Q: What does ML-rev-vdW-DF2 give for La13Al3SiRh3 (Pmm2)?
A: The heat of formation is -0.4 eV/atom.

Task: estimate the ML-DFT (r2SCAN) result for Mg3Ag6Zr (P2_1/m, monoclinic).
Answer: heat of formation -0.1 eV/atom

Q: What does ML-r2SCAN+rVV10 give for In3Al2Se7 (P3, trigonal)?
A: The heat of formation is -0.8 eV/atom.

Task: estimate the ML-DFT (r2SCAN) result for dilithium telluride (Li2Te) (C2/m, monoclinic).
Answer: heat of formation -1.1 eV/atom

Task: estimate the ML-DFT (r2SCAN) result for Sr8Ca4MgZn2Ga9 (P4/mmm, tetragonal).
Answer: heat of formation -0.3 eV/atom

Q: What does ML-DFT (r2SCAN) give for La2SiO2N2 (Pnma)?
A: The heat of formation is -2.5 eV/atom.

Task: estimate the ML-DFT (r2SCAN) result for BaGa2GeSiO8 (C2/c, monoclinic).
Answer: heat of formation -2.5 eV/atom

Q: What does ML-DFT (r2SCAN) give for MgZn2Fe21Co4B10 (Pm, monoclinic)?
A: The heat of formation is -0.1 eV/atom.

Task: estimate the ML-DFT (r2SCAN) result for Y3Ni7Ga2 (C2/m, monoclinic).
Answer: heat of formation -0.5 eV/atom

Q: What does ML-DFT (r2SCAN) give for Na2SrSi (F-43m)?
A: The heat of formation is -0.2 eV/atom.

Task: estimate the ML-DFT (r2SCAN) result for Y5ScRh6 (Cmmm, orthorhombic).
Answer: heat of formation -0.9 eV/atom

Q: What does ML-DFT (r2SCAN) give for Ba2YMg3GaTe8 (Cmc2_1, orthorhombic)?
A: The heat of formation is -1.3 eV/atom.

Q: What does ML-r2SCAN0 give for Zn(HSeO3)2 (P21/c)?
A: The heat of formation is -1.1 eV/atom.

Q: What does ML-DFT (r2SCAN) give for La3Au3Zn (C2/m)?
A: The heat of formation is -0.8 eV/atom.

Task: estimate the ML-r2SCAN+rVV10 result for Tl2InGaTe4 (C2/c, monoclinic).
Answer: heat of formation -0.4 eV/atom

Task: estimate the ML-r2SCAN+U result for Mo3O4(PO4)3 (P-1).
Answer: heat of formation -2.2 eV/atom